Rough figures, taken from calculations and perturbed at random

{"formula": "TiO2", "case": "Br_i in the -1 charge state, anatase", "xc": "approximate HSE06", "kinetic barrier to long-range diffusion (within the (0 0 1) plane) [eV]": 0.95}
{"formula": "SiC", "sg": "P63mc", "case": "interstitial Zn diffusion, 4H, charge +2", "xc": "approximate HSE06", "activation energy for migration (within the (0 0 1) plane) [eV]": 1.33}
{"formula": "InP", "sg": "F-43m", "case": "vacancy-mediated Sn diffusion, zinc-blende, on In's site, paired with a vacancy of In, charge -2", "xc": "approximate r2SCAN", "energy barrier for diffusion (excluding formation) (in all three dimensions) [eV]": 2.03}
{"formula": "HfZrO4", "sg": "Pc", "case": "Mg_Hf-H_i pair, an ordered alloy", "xc": "approximate HSE06", "remark": "the host may rearrange around Mg_Hf–H_i(+2); a lower state of Mg_Hf–H_i(+2) may be missing; the host may rearrange around Mg_Hf–H_i(+1)", "depth of the +2/+1 level below the CBM [eV]": 5.73}
{"formula": "ZrN", "case": "interstitial F, rock-salt", "xc": "approximate r2SCAN", "hopping barrier for long-range diffusion (in all three dimensions) [eV]": 1.85}
{"formula": "monoclinic ZrO2", "case": "Si_Zr substitution beside a Sc_Zr substitution", "xc": "approximate HSE06", "remark": "the host may rearrange around Sc_Zr–Si_Zr(+1)", "+1/0 thermodynamic level below the CBM [eV]": 4.56}
{"formula": "BeO", "case": "P_int [+5], wurtzite", "xc": "approximate r2SCAN", "remark": "In r2SCAN another form that isn't compact lies up to 0.1 eV below the one that the barrier counts from", "long-range migration barrier (within the (0 0 1) plane) [eV]": 2.92}
{"formula": "zircon, ZrSiO4", "case": "mobile interstitial B in the -1 charge state", "xc": "approximate r2SCAN", "hopping barrier for long-range diffusion (in all three dimensions) [eV]": 0.77}
{"formula": "SnO", "sg": "P4/nmm", "case": "migration of interstitial Mo, tetragonal, charge +2, unpaired electrons: 2", "xc": "approximate r2SCAN", "remark": "The search reached its limit of time before it had tried every likely hop, so a lower path is likelier than usual", "migration barrier (within the (0 0 1) plane) [eV]": 1.59}
{"formula": "alpha-quartz GeO2", "sg": "P3121", "case": "P_Ge-V_O complex", "xc": "approximate HSE06", "binding energy of the +1 complex [eV]": -0.83}
{"formula": "hafnon (HfSiO4)", "case": "B on the Si site next to P on the Si site", "xc": "approximate HSE06", "remark": "some electrons of B_Si–P_Si(-4) may be the host's own; B_Si–P_Si(-4) may not be converged; some electrons of P_Si(-3) may be the host's own", "energy lowering upon pairing, B_Si(-1) + P_Si(-3) → B_Si–P_Si(-4) [eV]": -0.74}
{"formula": "sapphire (Al2O3)", "case": "La in place of one Al atom paired with a H_i interstitial", "xc": "approximate HSE06", "binding energy in the neutral charge state [eV]": -0.11}
{"formula": "zinc-blende SiGe", "sg": "F-43m", "case": "carbon in place of one silicon atom paired with gallium on the silicon site, an ordered alloy", "xc": "approximate HSE06", "remark": "C_Si–Ga_Si(-1) can rearrange into a lower defect; C_Si(0) can rearrange into a lower defect", "complex binding energy, C_Si(0) + Ga_Si(-1) → C_Si–Ga_Si(-1) [eV]": 0.14}
{"formula": "bixbyite In2O3", "sg": "Ia-3", "case": "first-neighbour pair formed by the V_In defect and the Sn_In substitutional defect", "xc": "approximate HSE06", "complex binding energy, Sn_In(+1) + v_In(-3) → Sn_In–v_In(-2) [eV]": 1.26}
{"formula": "BN", "sg": "P63/mmc", "case": "interstitial oxygen diffusion, hexagonal, charge 0", "xc": "approximate r2SCAN", "migration enthalpy (within the (0 0 1) plane) [eV]": 0.65}
{"formula": "hexagonal La2O3", "sg": "P-3m1", "case": "O_i interstitial beside silicon on the lanthanum site", "xc": "approximate HSE06", "remark": "the host may rearrange around Si_La–O_i(-3)", "complex binding energy, Si_La(-1) + O_i(-2) → Si_La–O_i(-3) [eV]": 0.41}
{"formula": "diamond cubic Si", "case": "Se_Si substitution paired with an extra, interstitial Si atom", "xc": "approximate HSE06", "remark": "Se_Si–Si_i(0) has rearranged away from the named sites", "charge-neutral pair binding energy [eV]": 3.23}
{"formula": "monoclinic Ga2O3", "case": "Si atom occupying a Ga site paired with a Sn atom occupying a Ga site", "xc": "approximate HSE06", "remark": "at or just beyond a band edge in HSE06", "position of the +2/0 level above the VBM [eV]": 4.23}
{"formula": "cubic AlAs", "case": "Si_Al-V_As pair", "xc": "approximate HSE06", "remark": "Si_Al–v_As can rearrange into a lower defect", "neutral-state association energy [eV]": 1.39}
{"formula": "orthorhombic Si2N2O", "case": "substitutional O on the N sublattice", "xc": "approximate HSE06", "+1/-1 ionization level above the VBM [eV]": 4.15}
{"formula": "Al", "sg": "Fm-3m", "case": "Si_Al with a neighbouring V_Al, fcc", "xc": "approximate r2SCAN", "migration enthalpy (in all three dimensions) [eV]": 0.81}
{"formula": "wurtzite GaN", "case": "carbon replacing a gallium atom next to a Zn_Ga substitution", "xc": "approximate HSE06", "neutral complex dissociation energy [eV]": 2.89}
{"formula": "α-quartz SiO2", "sg": "P3221", "case": "Al_Si-F_i pair", "xc": "approximate HSE06", "remark": "Al_Si–F_i(0) can rearrange into a lower defect; Al_Si–F_i can rearrange into a lower defect; F_i can rearrange into a lower defect", "binding energy (positive if they attract) (Al_Si(0) + F_i(0) → Al_Si–F_i(0)) [eV]": 1.75}
{"formula": "monoclinic HfO2", "case": "nearest-neighbour configuration of Nb occupying one Hf site and the Al-on-Hf substitution", "xc": "approximate HSE06", "transition level above valence band (+1/0) [eV]": 0.48}
{"formula": "InGaZnO4", "sg": "P2/m", "case": "missing Ga atom beside a Li_Zn substitution, an ordered alloy", "xc": "approximate HSE06", "remark": "Li_Zn–v_Ga(-3) can rearrange into a lower defect; Li_Zn–v_Ga can rearrange into a lower defect; v_Ga(-2) can rearrange into a lower defect; v_Ga can rearrange into a lower defect", "complex binding energy, Li_Zn(-1) + v_Ga(-2) → Li_Zn–v_Ga(-3) [eV]": -0.71}
{"formula": "beta-Si3N4", "sg": "P63/m", "case": "B_Si-Ti_Si pair", "xc": "approximate HSE06", "binding energy of the pair in charge state -2 [eV]": -0.06}
{"formula": "zinc-blende GaSb", "case": "missing Sb atom", "xc": "approximate HSE06", "remark": "v_Sb(-1) can rearrange into a lower defect; v_Sb can rearrange into a lower defect", "position of the +1/-1 level above the VBM [eV]": 0.78}
{"formula": "rutile SnO2", "sg": "P42/mnm", "case": "1NN complex of F substituting for O with a single In atom replacing Sn", "xc": "approximate HSE06", "pair binding energy for a Fermi level at mid-gap [eV]": 0.91}
{"formula": "cubic CdTe", "case": "Ga on the Cd site paired with a V_Cd vacancy", "xc": "approximate HSE06", "ε(+1/-1) − E_V [eV]": 0.6}
{"formula": "2H-WSe2", "case": "complex of N at a site normally held by Se and Ta on the W sublattice at nearest-neighbour separation", "xc": "approximate HSE06", "binding energy of the pair in charge state -2 [eV]": -0.14}
{"formula": "wurtzite AlN", "case": "Ga substituting for Al paired with a Si atom occupying an Al site", "xc": "approximate HSE06", "complex binding energy with E_F at mid-gap [eV]": -0.19}
{"formula": "MgO", "sg": "Fm-3m", "case": "+1 state of mobile interstitial Cl, rock-salt", "xc": "approximate HSE06", "hopping barrier for long-range diffusion (in all three dimensions) [eV]": 2}